# Values estimated by a neural network for known or invented materials (not calculations)

RaPd2F11 (P6/mmm) by ML-r2SCAN meta-GGA → C44 16.3 GPa
Sr4BeGa2 (R-3m) by ML-r2SCAN meta-GGA → C11 42 GPa
Gd2NbV3O10 (C2/c), evaluated at temperature T = 300 K by ML-r2SCAN meta-GGA → frequency ω at which the normalized cumulative κ_L reaches 90% 197 cm-1
Ag8Ga2Si (C2/m) by ML-r2SCAN meta-GGA → abs. cross section per particle volume (small sphere in water, 700–1350 nm) 2.84 μm²/μm³